crystal; symmetry; method; remark; result
In2V2O7; Fd-3m, No. 227; ML-r2SCAN meta-GGA; -; formation energy -2.23 eV/atom
Au4InP10; R3m, No. 160; ML-r2SCAN meta-GGA; -; formation energy -0.12 eV/atom
(0001)-oriented AuPd2 surface; P63/mmc, No. 194; ML-r2SCAN meta-GGA; -; workfunction 5.33 eV
Ag2WO4 (silver tungstate); Pnnm, No. 58; ML-r2SCAN meta-GGA; -; effective mass (holes) 2.55 m₀
RaSr2Sb2; P4/mnc, No. 128; ML-r2SCAN+rVV10; without LO-TO splitting; highest optical phonon frequency at Γ 154 1/cm
amorphous Bi27Sb44Te29; -; ML-r2SCAN+rVV10; a learned potential made the glass; Young's modulus 27.4 GPa
amorphous Y0.6Nb0.4O1.9 on monolayer WS2; -; ML-r2SCAN with hybrid band edges; "a learned potential made the glass; this method failed a lab check"; electron injection barrier 1.62 eV
K2Na2CoO4; P-1; ML-HSE06 hybrid DFT; -; estimated E_gap 3.24 eV
P-43m Cu3NbSe4(110) on F-43m BeS(110); -; ML-r2SCAN+rVV10 with HSE06 band edges; -; hole barrier from Cu3NbSe4 into BeS 1.60 eV
amorphous Si96Ca4 oxynitride with 91% N; -; ML-r2SCAN+rVV10; a learned potential made the glass; energy of formation from the elements -1.23 eV/atom
NH4In(C2O4)2·2H2O; P6222, No. 180; ML-r2SCAN+rVV10; -; modulus of rigidity 11.5 GPa
BeCaSiO4; P212121, No. 19; ML-DFT (PBEsol); -; formation energy -3.01 eV/atom
Sc4S3; Pm-3m, No. 221; ML-r2SCAN+rVV10; without LO-TO splitting; highest optical phonon frequency at Γ 360 1/cm
(110)-oriented Fe(ClO3)2 surface; Pbca, No. 61; ML-r2SCAN+U+rVV10; -; E_vac − E_VBM 6.71 eV
Ba2Ga5Ge3; Ibam, No. 72; ML-DFT (PBEsol); -; room-temperature resistivity 30.7 μΩ cm
Ta3N5(110)/Cd(0001) interface; -; ML-r2SCAN+rVV10; this method failed a lab check; work of separation 0.75 J/m^2
ZrInAuAl; P-6m2; ML-r2SCAN meta-GGA; -; bulk elastic modulus 115 GPa
Ag2CaSnSe4; P-1, No. 2; ML-r2SCAN+rVV10; -; conduction-band effective mass 0.206 m₀
Os3Ru/amorphous HfO2; -; ML-r2SCAN meta-GGA; a learned potential made the glass; work of adhesion Wad for rigid separation 2.18 J/m^2
Ge(111)/NiGa interface; -; ML-r2SCAN with HSE06 band edges; this method failed a lab check; n-type Schottky barrier height 0.61 eV
Ge8IrPdPt2; Pmmm, No. 47; ML-r2SCAN meta-GGA; -; formation energy -0.26 eV/atom
single-layer MoSe2/NbS2; -; ML-r2SCAN+rVV10; -; work of adhesion W_adh for rigid separation 0.36 J/m^2
CsH2AsO3; P21/c, No. 14; an ML model of an optimally tuned hybrid with spin-orbit coupling; -; estimated E_gap 8.59 eV
B-terminated ZrB2(0001)/Ru(0001) interface; -; ML-r2SCAN+rVV10; this method failed a lab check; work of separation 5.66 J/m^2